Predictions of a model fitted to DFT for known or invented materials (not simulated directly)

ML-DFT (r2SCAN) run on Pt5P [Amm2] finished: permittivity at 633 nm (ε1) = -8.0
ML-DFT (r2SCAN) run on As2 Pt1 Sb3 Y6 [C2/m, no. 12] finished: permittivity at 633 nm (ε1) = 8.4
ML-DFT (r2SCAN) run on Ag5 Co24 Si1 Y2 Zr1 [P4/mmm, no. 123] finished: permittivity at 633 nm (ε1) = -6.8
ML-DFT (r2SCAN) run on Y4Ni3PtAu4 [P21/m] finished: permittivity at 633 nm (ε1) = -2.6